Rough figures, taken from calculations and perturbed at random

[approximate DFT-HSE06] zircon-type ZrSiO4, phosphorus-vacancy pair (P_Si–V_Si) (remark: P_Si–v_Si can rearrange into a lower defect): (0/-3) level relative to the valence band maximum = 2.46 eV
[approximate DFT-HSE06] baddeleyite (ZrO2), gallium-vacancy pair (Ga_Zr–V_O): (-2/-3) level relative to the valence band maximum = 5.04 eV
[approximate DFT-HSE06] 4H-SiC, interstitial nitrogen (remark: N_i can rearrange into a lower defect): (0/-1) level relative to the valence band maximum = 2.08 eV
[approximate DFT-HSE06] InGaZnO4 (space group P2/m), Mg on Zn's site next to interstitial F, an ordered alloy (remark: Mg_Zn–F_i can rearrange into a lower defect): (0/-1) level relative to the valence band maximum = 1.02 eV
[approximate DFT-HSE06] zinc-blende SiGe (space group F-43m), vacancy of Ge next to interstitial O, an ordered alloy (remark: the host may rearrange around v_Ge–O_i(-1); v_Ge–O_i(-2) can rearrange into a lower defect; the host may rearrange around v_Ge–O_i(-2); v_Ge–O_i can rearrange into a lower defect): (-1/-2) level relative to the valence band maximum = 0.62 eV
[approximate DFT-HSE06] GaN, boron-vacancy pair (B_Ga–V_N): (+3/+1) level relative to the valence band maximum = 0.49 eV
[approximate DFT-HSE06] alpha-quartz SiO2 (space group P3221, no. 154), germanium-hydrogen pair (Ge_Si–H_i): (+1/-1) level relative to the valence band maximum = 5.05 eV
[approximate DFT-HSE06] α-Al2O3 (space group R-3c, no. 167), carbon-zirconium pair (C_O–Zr_Al) (remark: C_O–Zr_Al(+4) may not be converged; the host may rearrange around C_O–Zr_Al(+4)): (+4/+3) level relative to the valence band maximum = 1.32 eV
[approximate DFT-HSE06] BN (space group F-43m, no. 216), beryllium-vacancy pair (Be_B–V_B) (remark: Be_B–v_B(-3) may not be converged; Be_B–v_B(-4) may not be converged; Be_B–v_B can rearrange into a lower defect): (-3/-4) level relative to the valence band maximum = 5.33 eV
[approximate DFT-HSE06] HfZrO4 (space group Pc, no. 7), lanthanum-yttrium pair (La_Zr–Y_Hf), ordered alloy structure: (0/-2) level relative to the valence band maximum = 1.2 eV
[approximate DFT-HSE06] monoclinic HfO2 (space group P21/c, no. 14), aluminum-nitrogen pair (Al_Hf–N_O): (+2/-2) level relative to the valence band maximum = 2.03 eV
[approximate DFT-HSE06] InP, beryllium-vacancy pair (Be_In–V_In) (remark: Be_In–v_In(0) can rearrange into a lower defect; the host may rearrange around Be_In–v_In(0); Be_In–v_In can rearrange into a lower defect): (0/-3) level relative to the valence band maximum = 1.19 eV
[approximate DFT-HSE06] hafnon (HfSiO4), nitrogen-titanium pair (N_O–Ti_Hf): (-2/-3) level relative to the valence band maximum = 6.92 eV
[approximate DFT-HSE06] rhombohedral LaAlO3 (space group R-3c), vacancy of La next to a vacancy of O: (+1/0) level relative to the valence band maximum = 0.26 eV
[approximate DFT-HSE06] AlN, gallium-scandium pair (Ga_Al–Sc_Al) (remark: at or just beyond a band edge in HSE06): (0/-1) level relative to the valence band maximum = 5.34 eV
[approximate DFT-HSE06] beta-Si3N4 (space group P63/m, no. 176), aluminum-germanium pair (Al_Si–Ge_Si): (0/-1) level relative to the valence band maximum = 0.2 eV
[approximate DFT-HSE06] MgO, aluminum-nitrogen pair (Al_Mg–N_O): (+1/0) level relative to the valence band maximum = 1.89 eV